AlTi<sub>2</sub>C<sub>0.81</sub>N<sub>0.19</sub>? ML-estimated Poisson's ratio ν is 0.19.

Fe2.85W0.15C (Pnma)? ML-estimated Poisson's ratio ν is 0.27.

Ir0.6Rh0.4? ML-estimated Poisson's ratio ν is 0.26.

Hf<sub>2</sub>Zr<sub>7</sub>C<sub>9</sub>? ML-estimated Poisson's ratio ν is 0.19.